ML-r2SCAN predicts that tetragonal Rb3Mg2Nb3VO13 in P4/nmm, no. 129 has a ΔE to next CB (same spin) of 0.07 eV.
ML-r2SCAN gives monoclinic CuGaO(AsO4) in P21/c, no. 14 a ΔE to next CB (same spin) of 0.00 eV.
ML-r2SCAN+U predicts that Rb3SrMgMoF10 in I4/mcm has a ΔE to next CB (same spin) of 0.27 eV.
ML-r2SCAN gives orthorhombic KCeF6 in Cmc21, no. 36 a ΔE to next CB (same spin) of 0.01 eV.
ML-r2SCAN+rVV10 gives cubic Cs2ScRe(CN)6 in Fm-3m, no. 225 a ΔE to next CB (same spin) of 0.04 eV.
ML-r2SCAN+U predicts that tetragonal Mg14CoVO16 in P4/mmm, no. 123 has a ΔE to next CB (same spin) of 0.64 eV.
ML-r2SCAN predicts that hexagonal AgPu3Mo3F20 in P63/m, no. 176 has a ΔE to next CB (same spin) of 0.01 eV.
ML-r2SCAN+U gives Na3Fe3(NbO4)4 in C2/c a ΔE to next CB (same spin) of 0.00 eV.
ML-r2SCAN+U predicts that triclinic V4(N4O13)(NO4)(N2O7) in P-1, no. 2 has a ΔE to next CB (same spin) of 0.02 eV.
ML-r2SCAN+U+rVV10 predicts that rhombohedral MnCo3O8 in R-3m, no. 166 has a ΔE to next CB (same spin) of 0.08 eV.
ML-r2SCAN+U gives orthorhombic Ra6Ni7F26 in Immm, no. 71 a ΔE to next CB (same spin) of 0.02 eV.
ML-r2SCAN+U predicts that Mg2NiSnO4 in P2/m has a ΔE to next CB (same spin) of 0.60 eV.